Rough figures, taken from calculations and perturbed at random.

The approximate r2SCAN+rVV10 with HSE06 band edges functional places the VBO (WS2 relative to PbFI) for PbFI/WS2 bilayer (remark: this method failed a lab check: barrier for holes) at about 1.28 eV.
Entry for interstitial O next to interstitial O in monoclinic HfO2 (P21/c) (remark: O_i–O_i(-4) may not be converged): approximate PBE0 (4-/2-) level relative to the valence band maximum = about 2.94 eV.
The approximate HSE06 with spin–orbit coupling VBO (In0.3125Al0.625Ga0.0625As0.0625P0.9375 relative to GaAs) for In0.3125Al0.625Ga0.0625As0.0625P0.9375/GaAs on a (001) GaAs substrate is about -0.87 eV.
The approximate r2SCAN with HSE06 band edges number for the EF − Ev at the interface of YSi/Si(110), with segregated H (remark: this method failed its lab check) is about 0.87 eV.
Based on approximate r²SCAN, the E(interstitial in AlAs bulk) − E(main interface site) for H_i at the AlAs/GaAs(001) heterointerface (1.56×10¹⁴/cm²) (remark: a nearly equal site gives another shift) is estimated at -0.04 eV.
Entry for diffusion of the Sn(Zn)-V(Zn) complex in zinc-blende ZnS (F-43m, #216, charge state 0): approximate r²SCAN max. ETS over solute jumps = about 1.77 eV.
The VBO (ZrNBr relative to GaS) obtained with approximate r2SCAN+rVV10 with HSE06 band edges for GaS/ZrNBr bilayer (remark: this method failed a lab check: barrier for holes) is -0.26 eV.
If you need the VBO (PdS2 relative to BiOCl) for BiOCl/PdS2 bilayer (remark: this method failed a lab check: barrier for holes), approximate r2SCAN+rVV10 with HSE06 band edges gives about 2.02 eV.
With the approximate r2SCAN (VASP, relaxed, cutoff ev: 400) functional, the E_seg relative to the bulk for C for Si in the film (site 6, with 4 Ti, 1 Ge and 1 Si as neighbours) at a contact of amorphous Ti0.50(Si,Ge)0.50 on Si0.5Ge0.5, sample 12 works out to about -0.7 eV.
Estimated (+/2+) level relative to the valence band maximum for a nearest-neighbor Si(Al)–N(i) pair in wurtzite AlN (approximate HSE06): about 1.57 eV.
Our approximate r²SCAN estimate of the metastable (-/0) level relative to the valence band maximum for a nearest-neighbor As(Si)–Ga(Si) pair in quartz (SiO2) (P3221, #154) is 4.49 eV.
With exchange and correlation described by approximate HSE06, the pairing energy for EF at midgap (> 0 is attractive) for a nearest-neighbor N(O)–N(O) pair in hafnon (HfSiO4) is about -0.29 eV.
The (+/2+) level's depth below the conduction band minimum that approximate HSE06 assigns to a nearest-neighbor La(Hf)–Mg(Hf) pair in o-HfO2 (Pca21, #29) (remark: the host may rearrange around La_Hf–Mg_Hf(+2); the host may rearrange around La_Hf–Mg_Hf(+1)) is 5.46 eV.
Evaluating the 3D migration barrier for F(i) migration in fcc Ag (Fm-3m, #225) with approximate r²SCAN gives 0.70 eV.
Evaluating the pairing energy for neutral pair from neutral constituents (> 0 is attractive) for a nearest-neighbor Si(As)–H(i) pair in ZB GaAs with approximate HSE06 gives about 1.80 eV.
Turning to a nearest-neighbor F(O)–Zr(La) pair in hexagonal La2O3 (P-3m1, #164), the approximate r²SCAN (+/2+) level relative to the valence band maximum amounts to about 3.5 eV.
Going by approximate HSE06, the pairing energy for neutral pair from neutral constituents (> 0 is attractive) for Si on Ga's site next to Zr on Ga's site in β-Ga2O3 (C2/m) should be -0.66 eV.
